Estimated by a model fitted to DFT

ZrSiO4 in I41/amd, nearest-neighbor pair of a Na interstitial and a Be atom at an interstitial site | ML-HSE06 | stabilization energy of the pair in Be_i(+2) + Na_i(+1) → Be_i–Na_i(+3) -0.55 eV
α-Al2O3 in R-3c, nearest-neighbor pair of fluorine in place of one oxygen atom and beryllium replacing an aluminum atom | ML-estimated HSE06 (remark: shallow levels aren't counted) | transition level for +1/0 relative to the VBM 0.64 eV
bixbyite In2O3, S occupying one O site next to substitutional Mg on the In site | ML-predicted HSE06 | charge-conserving binding energy for Mg_In(-1) + S_O(+6) → Mg_In–S_O(+5) 3.4 eV
zinc-blende CdTe, one Ca atom in place of a host Cd atom adjacent to the C-on-Cd substitution | ML-estimated HSE06 | Fermi-level-dependent binding energy at mid-gap 0.28 eV
wurtzite GaN, extra Cr atom between lattice sites immediately neighbouring the C_Ga substitutional defect | ML-predicted HSE06 | binding energy (positive if they attract) (C_Ga(+1) + Cr_i(0) → C_Ga–Cr_i(+1)) 2.25 eV
HfSiO4 in I41/amd, substitutional B on the Hf site adjacent to H at an interstitial site | ML-HSE06 | energy lowering upon pairing, B_Hf(-1) + H_i(+1) → B_Hf–H_i(0) 1.94 eV
anatase TiO2, nearest-neighbour configuration of the Cl-on-O substitution and the As-on-Ti substitution | ML-HSE06 | complex binding energy, As_Ti(+1) + Cl_O(+1) → As_Ti–Cl_O(+2) 0.28 eV
cubic Y2O3, nearest-neighbor pair of Hf in place of one Y atom and B in place of one Y atom | ML-predicted HSE06 | energy released by the reaction B_Y(+2) + Hf_Y(+1) → B_Y–Hf_Y(+3) -0.08 eV
monoclinic HfO2 in P21/c, Se occupying one O site with substitutional Si on the Hf site as its nearest neighbour | ML-HSE06 | pair binding energy at total charge +6 2.85 eV
monoclinic ZrO2 in P21/c, Ba on Zr's site next to Ca on Zr's site | ML-estimated HSE06 (remark: shallow levels aren't counted) | distance of the -2/-4 level below the conduction band 2.94 eV
AlAs, interstitial Mo atoms with charge +4, zinc-blende | ML-predicted HSE06 | migration barrier 1.91 eV
zinc-blende ZnSe in F-43m, interstitial Li next to a single Sr atom replacing Zn | ML-estimated HSE06 | binding energy (Fermi level at the conduction band's bottom) 0.15 eV
4H-SiC in P63mc, C occupying one Si site immediately neighbouring interstitial Co | ML-HSE06 (remark: shallow levels aren't counted) | energy of the +1/0 transition above the valence band top 2.07 eV
2H-WSe2, one C atom in place of a host Se atom and a single Mo atom replacing W side by side | estimated HSE06 (remark: shallow levels aren't counted) | transition level above valence band (-1/-2) 1.33 eV
zinc-blende GaAs, first-neighbour pair formed by Si on the As sublattice and a single Cr interstitial | ML-predicted HSE06 | pair binding energy (Si_As(-1) + Cr_i(+1) → Si_As–Cr_i(0)) 0.56 eV
Hf0.5Zr0.5O2 in hafnia's polar orthorhombic form, with Hf and Zr in alternate (001) planes, Ge occupying one Hf site and W on the Zr sublattice side by side | ML-HSE06 | charge-neutral pair binding energy 0.14 eV
low quartz (SiO2), substitutional Ca on the Si sublattice next to interstitial Na | ML-HSE06 | E_B (neutral) 6.92 eV
Ga2O3, +1 state of Pt on interstitial sites, β-phase | estimated HSE06 | migration enthalpy 0.59 eV
quartz-type GeO2, Fe_Ge-Be_i complex | surrogate HSE06 (remark: shallow levels aren't counted) | transition level above valence band (+2/+1) 1.15 eV
zinc-blende SiGe in F-43m, 1NN complex of the N-on-Si substitution with substitutional Be on the Si site, an ordered alloy | ML-HSE06 | binding energy (positive if they attract) (between neutral defects) 1.11 eV
ZnTe, Lu interstitial with charge +3, zinc-blende | estimated r2SCAN | kinetic barrier to long-range diffusion 1.36 eV
fluorite CeO2, complex of substitutional hafnium on the cerium sublattice and a Co_i interstitial | ML-predicted HSE06 (remark: shallow levels aren't counted) | energy of the 0/-1 transition above the valence band top 3.43 eV
β-Si3N4, nearest-neighbour pair of an interstitial Be atom and the Si_N substitutional defect | ML-estimated HSE06 (remark: shallow levels aren't counted) | +1/-1 thermodynamic level (from VBM) 4.28 eV
Cu2O in Pn-3m, O vacancy paired with a F_i interstitial | ML-predicted HSE06 | binding energy (positive if they attract) (between neutral defects) 0.94 eV
GaSb in F-43m, interstitial Mn diffusion, zinc-blende, charge 0 | estimated r2SCAN | rate-limiting migration barrier 0.36 eV
wurtzite ZnO, Be substituting for Zn next to a Si_O substitution | estimated HSE06 (remark: shallow levels aren't counted) | depth of the +4/+2 level below the CBM 1.86 eV
GaP in F-43m, migration of interstitial N, zinc-blende, charge +1 | ML-r2SCAN | activation energy for migration 1.4 eV
silicon, Sc on Si's site next to Se on Si's site | ML-predicted HSE06 | binding energy of the pair in charge state +1 1.78 eV
hexagonal BN, O on N's site next to Y on B's site | estimated HSE06 | complex binding energy, O_N(0) + Y_B(-1) → O_N–Y_B(-1) 3.34 eV
rutile SnO2, Ag_Sn-Ca_Sn pair | ML-predicted HSE06 (remark: shallow levels aren't counted) | transition level above valence band (-2/-3) 1.99 eV
C, interstitial Zn in charge state +2, diamond-cubic | ML-estimated HSE06 | hopping barrier for long-range diffusion 1.21 eV
fluorite CaF2, 1NN complex of the C_i defect with Be on the Ca sublattice | ML-HSE06 (remark: shallow levels aren't counted) | location of ε(+2/+1) above the valence band edge 4.37 eV